I4/m Ba2CaWO6(110) on I-43m Ca4Al6O13(100) was studied in ML-r2SCAN+rVV10 with HSE06 band edges, where its valence band lineup (Ba$_2$CaWO$_6$ measured from Ca$_4$Al$_6$O$_{13}$) equals 0.5 eV.

Within ML-r2SCAN+rVV10 with HSE06 band edges, C2/m Gd3BiO3(100) on P63mc CdSe(0001)B, fit 2 (remark: 4f levels left out) is found to have a valence band lineup (Gd$_3$BiO$_3$ measured from CdSe) of 2.2 eV.

Fm-3m K2PdCl6(100) on Pnma GeS(001) was studied in ML-r2SCAN+rVV10 with HSE06 band edges, where its valence band lineup (K$_2$PdCl$_6$ measured from GeS) equals -1.7 eV.

the tetragonal CdZnTe$_2$ (100) [zincblende (110)]/cubic Mg$_2$Sn (110) interface, lattice match 2 was studied in ML-r2SCAN+rVV10 with HSE06 band edges, where its valence band lineup (CdZnTe$_2$ measured from Mg$_2$Sn) equals -1.2 eV.